Machine-learning estimates, not calculations

I4/mmm In(101) on Pm-3m LaPd3(111) by ML-r²SCAN+rVV10 => ideal work of separation 2.1 J/m2
film of tetragonal YSi₂(101) on Ru₂Si(001) by ML-r²SCAN+rVV10 => ideal work of separation 3.5 J/m2
film of CoF₂(100) on SrS(100) by ML-r²SCAN+rVV10 => ideal work of separation 0.7 J/m2
film of TiW(100) [bcc (100)] on Mo₃Si(100) by ML-r²SCAN+rVV10 => ideal work of separation 4.7 J/m2
film of Ir₃Si(001) on Gd₃BiO₃(201̄) by ML-r²SCAN+rVV10 (remark: this method failed a lab check: work of separation) => ideal work of separation 3.4 J/m2
film of Ir(110) on SeO₂(100) by ML-r²SCAN+rVV10 (remark: this method failed a lab check: work of separation) => ideal work of separation 1.3 J/m2
film of MoC(101̄0) on Y₂C₃(110) by ML-r²SCAN+rVV10 => ideal work of separation 3.3 J/m2
film of YH₂(111) on Ba₃P₂O₈(0001) by ML-r²SCAN+rVV10 (remark: this method failed a lab check: work of separation) => ideal work of separation 0.3 J/m2
film of SrPd₅(101̄0) on CaSe(100) by ML-r²SCAN+rVV10 (remark: this method failed a lab check: work of separation) => ideal work of separation 1.3 J/m2
film of ZrB₁₂(100) on CaWO₄(001) by ML-r²SCAN+rVV10 (remark: this method failed a lab check: work of separation) => ideal work of separation 1.4 J/m2
film of Ru₅Si₃(100) on Mo(110) by ML-r²SCAN+rVV10 => ideal work of separation 5.3 J/m2
film of hexagonal La(0001) on BAs(111)B by ML-r²SCAN+rVV10 (remark: this method failed a lab check: work of separation) => ideal work of separation 2.5 J/m2
film of LaCuOSe(100) on LiAlSi(100) by ML-r²SCAN+rVV10 => ideal work of separation 1.4 J/m2
film of Ca₂SnO₄(010) on CuPN₂(110) by ML-r²SCAN+rVV10 => ideal work of separation 1.8 J/m2
film of K(100) on BiOBr(001) by ML-r²SCAN+rVV10 (remark: this method failed a lab check: work of separation) => ideal work of separation 0.6 J/m2
Fd-3m LaPt2(111) on I41/amd ScVO4(101) by ML-r²SCAN+rVV10 (remark: this method failed a lab check: work of separation) => ideal work of separation 1.9 J/m2